Machine-learning estimates for possibly hypothetical materials (not simulated directly).

ML-r2SCAN meta-GGA run on CN₂Nb₂Sc [#164] finished: estimated energy gap = 0.00 eV
ML-r²SCAN+rVV10 run on C₁₀H₁₆Cl₄CuN₂ [#1] finished: hole mass = 11.3 m₀